# Output of a DFT surrogate for known or invented materials (not simulated directly)

When the (103) surface of TiRh4Zn3 (space group P4/mmm) is calculated with ML-GGA-PBEsol, the workfunction is 4.58 eV.
When the (100) AgMg₂La₆ surface (space group C2/m) is calculated with ML-r2SCAN meta-GGA, the workfunction is 2.80 eV.
We ran ML-r2SCAN+rVV10 on the (101) Cu₇Cs surface (space group C2/m) and found that its workfunction is 3.06 eV.
We ran ML-r2SCAN meta-GGA on the (110) surface of LaAuSn2 (space group Cmcm) and found that its workfunction is 3.31 eV.
When the (111) Ga₂Sc₃HfGe₆ surface (space group P4/nmm) is calculated with ML-r2SCAN+rVV10, the workfunction is 4.22 eV.
We ran ML-r2SCAN meta-GGA on the (010) Al₅Nb₄Li₁₀B₆ surface (space group Cccm) and found that its workfunction is 2.80 eV.
When the (110) AuPt₂Zr₂ surface (space group P4/mbm) is calculated with ML-r2SCAN meta-GGA, the workfunction is 4.36 eV.
We ran ML-r2SCAN+rVV10 on the (210) surface of SrZn (space group Pm-3m) and found that its workfunction is 2.81 eV.
When the (011) surface of Hf5AuBi2 (space group Pnma) is calculated with ML-r2SCAN+rVV10, the workfunction is 3.98 eV.
When the (101) Cu₄OsGe surface (space group P2₁/m) is calculated with ML-r2SCAN meta-GGA, the workfunction is 4.70 eV.
We ran ML-r2SCAN+rVV10 on the (0001) surface of AcNi5 (space group P6/mmm) and found that its workfunction is 3.90 eV.
When the (101) Co₃Fe₄Sc surface (space group P4/mmm) is calculated with ML-r2SCAN meta-GGA, the workfunction is 3.73 eV.
We ran ML-r2SCAN meta-GGA on the (0001) Ga₃Nb₅N surface (space group P6₃/mcm) and found that its workfunction is 3.67 eV.
We ran ML-r2SCAN meta-GGA on the (212) surface of Hf4ZrZn (space group P4/mmm) and found that its workfunction is 3.82 eV.
We ran ML-r2SCAN meta-GGA on the (110) Hg₂CuSe₃ surface (space group Cc) and found that its workfunction is 5.57 eV.
We ran ML-r2SCAN meta-GGA on the (131) SrZrGe surface (space group Cmcm) and found that its workfunction is 3.01 eV.